Estimates for ideal, clean interfaces

Calculations on the AgLaOS(001) (P4/nmm)/Cu2ZnSiTe4(001) (I-42m) interface with ML-r2SCAN+rVV10 yield a work of separation of 1.18 J/m2.